Estimates from a network trained on simulations for possibly hypothetical materials (not calculations).

We ran ML-r2SCAN on the amorphous SiO₂/HfO₂ interface modified by an oxide layer of 75 at.% Ho and 25 at.% Ac on a cation basis (remark: a learned potential made the glass; this method failed a lab check; the HfO2 is largely crystalline) and found that its Vt shift is -0.41 V.
We ran ML-r2SCAN on the amorphous SiO₂/HfO₂ interface modified by an oxide layer of 75 at.% Al and 25 at.% La on a cation basis (remark: a learned potential made the glass; this method failed a lab check; the HfO2 is largely crystalline) and found that its Vt shift is -0.16 V.
When amorphous SiO2/HfO2 with an oxide layer of 75% Nb and 25% Ce is calculated with ML-r2SCAN (remark: a learned potential made the glass; this method failed a lab check; the HfO2 is largely crystalline), the Vt shift is -0.38 V.
When a-SiO₂/a-HfO₂ (Tl oxide layer, 3.6×10¹⁴ cations cm⁻²) is calculated with ML-r2SCAN (remark: a learned potential made the glass; this method failed a lab check; the HfO2 is largely crystalline), the Vt shift is -1.16 V.
We ran ML-r2SCAN on the amorphous SiO₂/HfO₂ interface modified by an oxide layer of 75 at.% Zr and 25 at.% Ag on a cation basis (remark: a learned potential made the glass; this method failed a lab check; the HfO2 is largely crystalline) and found that its Vt shift is -0.42 V.
When the amorphous SiO₂/HfO₂ interface modified by an oxide layer of 50 at.% Li and 50 at.% Mg on a cation basis is calculated with ML-r2SCAN (remark: a learned potential made the glass; this method failed a lab check; the HfO2 is largely crystalline), the Vt shift is -0.66 V.
We ran ML-r2SCAN on the amorphous SiO₂/HfO₂ interface modified by an oxide layer of 75 at.% Nb and 25 at.% Ac on a cation basis (remark: a learned potential made the glass; this method failed a lab check; the HfO2 is largely crystalline) and found that its Vt shift is -0.29 V.
We ran ML-r2SCAN on the amorphous SiO₂/HfO₂ interface modified by an oxide layer of 75 at.% Mg and 25 at.% Al on a cation basis (remark: a learned potential made the glass; this method failed a lab check; the HfO2 is largely crystalline) and found that its Vt shift is -0.25 V.
When amorphous SiO2/HfO2 with an oxide layer of 50% Ho and 50% Zr is calculated with ML-r2SCAN (remark: a learned potential made the glass; this method failed a lab check; the HfO2 is largely crystalline), the Vt shift is -0.21 V.
We ran ML-r2SCAN on a-SiO₂/a-HfO₂ (Sm oxide layer, 3.6×10¹⁴ cations cm⁻²) (remark: a learned potential made the glass; this method failed a lab check; the HfO2 is largely crystalline) and found that its Vt shift is -0.49 V.
We ran ML-r2SCAN on the amorphous SiO₂/HfO₂ interface modified by an oxide layer of 50 at.% Ra and 50 at.% Th on a cation basis (remark: a learned potential made the glass; this method failed a lab check; the HfO2 is largely crystalline) and found that its Vt shift is -0.79 V.
When the amorphous SiO₂/HfO₂ interface modified by an oxide layer of 75 at.% Tl and 25 at.% Ta on a cation basis is calculated with ML-r2SCAN (remark: a learned potential made the glass; this method failed a lab check; the HfO2 is largely crystalline), the Vt shift is -0.97 V.